# Estimates from a network trained on simulations for possibly hypothetical materials

MgRh2Ir3 (space group P4mm) by ML-r2SCAN meta-GGA => intrinsic resistivity at 300 K 13.1 micro-ohm cm
Sc2PdGa2 (space group Pm) by ML-r2SCAN meta-GGA => intrinsic resistivity at 300 K 62 micro-ohm cm
DyGaB4 (space group Cmmm) by ML-r2SCAN meta-GGA => intrinsic resistivity at 300 K 13.1 micro-ohm cm
SmPd5Ag2 (space group I4/mmm) by ML-DFT (PBEsol) => intrinsic resistivity at 300 K 9.7 micro-ohm cm